monoclinic NaSc₃S₂O₁₄H₆ (C2, no. 5) | ML-PBEsol+U (remark: without LO-TO splitting) | top optical phonon: 3730 cm⁻¹
CCTO (Ti₄Cu₃CaO₁₂) | ML-r2SCAN (remark: without LO-TO splitting) | top optical phonon: 732 cm⁻¹
aluminum tantalum silicon oxide glass (Al₀.₆₆Ta₀.₂₉Si₀.₀₅O₁.₈₁₅) | an ML model of a learned potential | density: 4.6 g/cm³
antiperovskite AlTb₃C, V_C migration, path: the easiest | ML-r2SCAN on a learned potential's paths | migration barrier: 3.3 eV
ZnS0.625Te0.375/Al0.875Ga0.125As0.8125Sb0.1875 on Ge(110) | ML-HSE06 + spin-orbit coupling (remark: this method failed a lab check) | hole barrier from the first layer into the second: -0.5 eV
orthorhombic Nb₂TiSb (Cmcm, no. 63), (010) face | ML-RPBE | adsorption energy of H by RPBE: -0.1 eV
trigonal CaNa₂Te₂ (P3̄m1, no. 164), (0001) face | ML-r2SCAN | ionization potential: 3.6 eV
Ni(001)/V-terminated A15-type V₃Si(001) | ML-r2SCAN+rVV10 (remark: this method failed a lab check) | work of separation: 4.9 J/m²
hexagonal C₉H₁₄AgN₅S₃ (P6₃/m, no. 176) | ML-r2SCAN+rVV10 | hole mass: 6 m_e
Cu2InGaSe4 (I-42m), In vacancy, in the growth that favours it most | ML-r2SCAN with HSE06 band edges (remark: further charges may be stable) | formation energy with Fermi level in mid gap: 1.9 eV
TlTi6O4N4 (P-1), neutral Tl vacancy, Tl-rich | ML-r2SCAN | defect formation energy: 0.2 eV
monoclinic Sn₄H₁₀N₂O (P2₁/c, no. 14) | ML-HSE06 | estimated band gap: 2.4 eV